Surrogate-model predictions

When a Mo₃Al₂C(110) [P4₁32]/Sr₃SiO(001) [Pnma] stack is calculated with ML-predicted r2SCAN+rVV10 (remark: this method failed a lab check: work of separation), the work of separation (WoS) is 1.98 J m⁻². When a CrSb(101̄0) [P6₃/mmc]/PdGe(111) [Pnma] stack is calculated with ML-predicted r2SCAN+rVV10, the work of separation (WoS) is 1.46 J m⁻². When a Zr₃AlN(001) [Cmcm]/V₃B₂(201) [P4/mbm] stack is calculated with ML-predicted r2SCAN+rVV10, the work of separation (WoS) is 3.83 J m⁻². We ran ML-predicted r2SCAN+rVV10 on Fe(110) on Y-ended YB2(11−21) (aluminium diboride structure) (remark: this method has passed no lab check, and failed one on pairs that react) and found that its interfacial cleavage energy is 2.86 J m⁻².